Surrogate-model predictions

[estimated r2SCAN+rVV10] Pm-3m SrTl(110) on Pa-3 MgTe2(110) (remark: this method failed a lab check: work of separation): work of separation = 1.64 J/m²
[estimated r2SCAN+rVV10] Pm-3m CoAl(110) on I-4 ZnIn2Se4(100) (remark: this method failed a lab check: work of separation): work of separation = 1.39 J/m²
[estimated r2SCAN+rVV10] YNi₂(100) [Fd3̄m]/Hf(101̄0) [P6₃/mmc] junction: work of separation = 3.65 J/m²
[estimated r2SCAN+rVV10] RuO₂(100) [P4₂/mnm]/Rb₂Te(110) [Fm3̄m] junction (remark: this method failed a lab check: work of separation): work of separation = 0.81 J/m²
[estimated r2SCAN+rVV10] Rb₂Se(110) [Fm3̄m]/Si₃Ge(112) [P4̄m2] [diamond structure (110)] junction: work of separation = 0.87 J/m²
[estimated r2SCAN+rVV10] Zr₅Te₄(110) [I4/m]/Hf₂Te(001) [C2/m] junction: work of separation = 1.52 J/m²
[estimated r2SCAN+rVV10] I4/mcm TlInTe2(211) on P212121 BaSiO3(001): work of separation = 0.61 J/m²
[estimated r2SCAN+rVV10] NiAl(110)/BaO-terminated BaTiO₃(001) interface (remark: this method failed a lab check: a work of adhesion's change between two substrates): work of separation = 0.75 J/m²
[estimated r2SCAN+rVV10] Sc₂S₃(001) [Fddd]/LiB₃O₅(100) [Pna2₁] junction: work of separation = 1.02 J/m²
[estimated r2SCAN+rVV10] Ta₂N(0001) [P3̄1m]/GaN(100) [F4̄3m] junction (remark: this method failed a lab check: work of separation): work of separation = 5.79 J/m²
[estimated r2SCAN+rVV10] I4/mmm TiAl3(001) on P63/mmc Mg(10-11): work of separation = 2.09 J/m²
[estimated r2SCAN+rVV10] V₃B₂(100) [P4/mbm]/ZnCN₂(100) [I4̄2d] junction (remark: this method failed a lab check: work of separation): work of separation = 1.97 J/m²
[estimated r2SCAN+rVV10] LiO(112̄0) [P6₃/mmc]/PbTiO₃(100) [Pm3̄m] junction: work of separation = 1.52 J/m²
[estimated r2SCAN+rVV10] WC(101̄0) [P6̄m2]/As₂Te₃(100) [C2/m] junction (remark: this method failed a lab check: work of separation): work of separation = 0.66 J/m²
[estimated r2SCAN+rVV10] NiSi₂(111) [Fm3̄m]/WSe₂(0001) [P6₃/mmc] junction (remark: this method failed a lab check: work of separation): work of separation = 0.36 J/m²
[estimated r2SCAN+rVV10] Hf(101̄1) [P6₃/mmc]/Pd(100) [Fm3̄m] junction: work of separation = 5.6 J/m²
[estimated r2SCAN+rVV10] P63/mmc Ti3Al(0001) on P6222 TaGe2(0001): work of separation = 4.49 J/m²
[estimated r2SCAN+rVV10] Pm-3n Nb3Te(111) on P63/m Sr3GaN3(0001) (remark: this method failed a lab check: work of separation): work of separation = 3.56 J/m²
[estimated r2SCAN+rVV10] VB₂(101̄2) [P6/mmm]/Ni₃Si(111) [Pm3̄m] junction: work of separation = 4.18 J/m²
[estimated r2SCAN+rVV10] PtSb(101̄1) [P6₃/mmc]/MnPt(110) [P4/mmm] junction: work of separation = 2.81 J/m²
[estimated r2SCAN+rVV10] Pm-3m MgAg(111) on P63/mmc Pt2B(0001): work of separation = 3.14 J/m²
[estimated r2SCAN+rVV10] Os(0001) [P6₃/mmc]/TaAs₂(201̄) [C2/m] junction: work of separation = 3.3 J/m²
[estimated r2SCAN+rVV10] SrTiO₃(110) [Pm3̄m]/Bi₂Te₃(0001) [R3̄m] junction: work of separation = 0.28 J/m²
[estimated r2SCAN+rVV10] CdZnTe₂(100) [P4̄m2] [zincblende (110)]/LaP(100) [Fm3̄m] junction: work of separation = 0.83 J/m²